| crystal | symmetry | functional | result |
|---|---|---|---|
| NiPd3Au6 | C2/m | ML-r2SCAN | elastic constant (C33) 215 GPa |
| Zn4MgSc2Y | R-3m, No. 166 | ML-r2SCAN | mean interband ε2 from 800 to 2500 nm 27.8 |